Estimated by a model fitted to DFT

ML-estimated r²SCAN+rVV10 predicts that a film of orthorhombic Ca₃VN₃(001) on tetragonal CuAlSe₂(110) has a work of separation W_sep of 1.2 J/m². ML-estimated r²SCAN+rVV10 gives a film of orthorhombic TiSi(210) on monoclinic TaON(100) (remark: this method failed a lab check: work of separation) a work of separation W_sep of 1.8 J/m². ML-estimated r²SCAN+rVV10 predicts that a film of orthorhombic PtSi(011) on fcc Au(100) has a work of separation W_sep of 2.5 J/m². ML-estimated r²SCAN+rVV10 predicts that a film of orthorhombic SrRuO₃(010) on tetragonal NbPd₃(001) has a work of separation W_sep of 4.3 J/m². ML-estimated r²SCAN+rVV10 gives Pm-3m SrMg(110) on P42/mnm MgH2(110) (remark: this method failed a lab check: work of separation) a work of separation W_sep of 0.8 J/m². ML-estimated r²SCAN+rVV10 predicts that P63/mmc Nb2AlC(0001) on F-43m InSb(110) (remark: this method failed a lab check: work of separation) has a work of separation W_sep of 2.5 J/m². ML-estimated r²SCAN+rVV10 predicts that Pm-3m TmIn3(100) on Fm-3m LiF(100) (remark: this method failed a lab check: work of separation) has a work of separation W_sep of 0.5 J/m². ML-estimated r²SCAN+rVV10 predicts that a film of perovskite GdGaO₃(100) on cubic RuS₂(100) has a work of separation W_sep of 1.1 J/m².